None of the values below was calculated or measured; each is a machine-learned estimate of what the named method would yield. Some random noise has been added.

Evaluating the segregation energy per dopant atom for Cr at an interstitial site at the Ge(111) face beneath a layer of TiSi (remark: an idealized interface) with estimated r2SCAN gives -2.45 eV.
The estimated r2SCAN number for the interfacial segregation energy (energy at the preferred interface site, taking the semiconductor interior as zero) of S at a site normally held by Si at the interface between Re and Si(111) (remark: an idealized interface) is about -1.7 eV.
The predicted bulk-to-interface transfer energy (dopant energy at the best interface site minus that in the semiconductor) for the W_i defect at the boundary between SiGe(001) and a film of Nb5Si3 (remark: an idealized interface), using estimated r2SCAN, is about -3.0 eV.
In the estimated r2SCAN description of an interstitial C atom at the plane of contact between amorphous ErLaO3 and Si(001) (remark: an idealized interface; a learned potential made the glass), the energy of segregation (dopant at the optimal interface site minus dopant in the semiconductor) is -2.88 eV.
As for an extra Li atom between lattice sites at the interface of Si(001) with an overlayer of HfB2 (AlB2 type) (remark: an idealized interface), the dopant segregation energy (best interface site relative to the semiconductor interior, negative if the interface is preferred) with estimated r2SCAN comes out at -0.6 eV.
The table lists the estimated r2SCAN minimum segregation energy (interface minus semiconductor interior, at the most favourable site) for amorphous Al0.6Nd0.4O1.5 on Si(001) with a single Be atom replacing Si at the interface (remark: an idealized interface; a learned potential made the glass) as -1.41 eV.
For one Mn atom in an interstitial position located at the Ge(001)/ScGe boundary (remark: an idealized interface), we find the estimated r2SCAN interfacial dopant segregation energy to be -2.1 eV.
For substitutional Al at the buried interface of NbH2-covered Si(110) (remark: an idealized interface), the estimated r2SCAN segregation energy per atom (most stable interface position minus a position inside the semiconductor) is -1.3 eV.
For an extra S atom between lattice sites in the interfacial region of amorphous Dy0.9Si0.1O1.55/SiGe(001) (remark: an idealized interface; a learned potential made the glass), the segregation energy (final minus initial energy as the dopant leaves the semiconductor interior for the best interface site) at the estimated r2SCAN level of theory is about -1.9 eV.
If estimated r2SCAN is used for a single Mn interstitial at the interface of SiGe(110) with an overlayer of Hf5Ge3 (remark: an idealized interface), the resulting interfacial segregation energy (energy at the preferred interface site, taking the semiconductor interior as zero) is -2.0 eV.
The dopant segregation energy (positive if the dopant prefers the semiconductor interior to every interface site) for one Au atom in an interstitial position at the interface of Si(001) with an overlayer of Cr3Ga (remark: an idealized interface), according to estimated r2SCAN, is -3.1 eV.
For Sn on a host lattice site at the junction of Ni3Sn4 and Si(111) (remark: an idealized interface), the estimated r2SCAN segregation energy per atom (most stable interface position minus a position inside the semiconductor) is -0.4 eV.
